Estimates, from a fitted model

For each compound: ML-estimated optical dielectric constant; ML-estimated energy gap [electron volts]
TaI5 = 6.6 1.3
Y2In3Br15 = 3.6 3.7
Bi1.92As0.08Se3 = 21 0.49
RhBO3 = 5.9 2.5
Na2ZnH2F6 = 1.8 7.9
Ca2Al2PdCl12 = 2.8 2.9
SrCrF5 = 2.2 4.1
Na0.6K0.4F = 1.8 10.7
SiH2S3 = 3.6 4.5
Cl4DyRb = 2.7 6.4
Hf0.66Y0.34O1.9 = 4.2 5.1
MnGa2PbS5 = 6.4 2.4
Bi2Te0.15Se2.85 = 23 0.41
Mn7TaO12 = 6.3 1.4
Cu0.04Cd0.96Cr2O4 = 4.5 2.6
Ba2Mg2Fe12S22 = 9 0.50